1. Si-ended Mo$_3$Si(110) (A15 type)/Al(111) interface: ML-r²SCAN+rVV10 (remark: this method failed a lab check) interfacial cleavage energy 2.80 J/m^2
2. CaO(001) (rock salt type)/Tl(0001) interface: ML-r²SCAN+rVV10 (remark: this method failed a lab check) interfacial cleavage energy 0.51 J/m^2
3. MoO$_2$(010) (tugarinovite type)/RuAl(110) interface: ML-r²SCAN+rVV10 (remark: this method failed a lab check) interfacial cleavage energy 2.11 J/m^2
4. Ga(010) on W-ended WC(0001) (tungsten carbide structure): ML-r²SCAN+rVV10 (remark: this method failed a lab check) interfacial cleavage energy 3.43 J/m^2
5. Ni$_2$Si(210) (Co2Si type)/Zn(0001) interface: ML-r²SCAN+rVV10 (remark: this method failed a lab check) interfacial cleavage energy 2.22 J/m^2
6. LiF(001) (rock salt type)/CuZn(110) interface: ML-r²SCAN+rVV10 (remark: this method failed a lab check) interfacial cleavage energy 0.31 J/m^2
7. Hf-ended SrHfO$_3$(101) (orthorhombic perovskite type)/CuZn(110) interface: ML-r²SCAN+rVV10 (remark: this method failed a lab check) interfacial cleavage energy 1.16 J/m^2
8. Na$_2$O(110) (antifluorite type)/In(101) interface: ML-r²SCAN+rVV10 (remark: this method failed a lab check) interfacial cleavage energy 0.96 J/m^2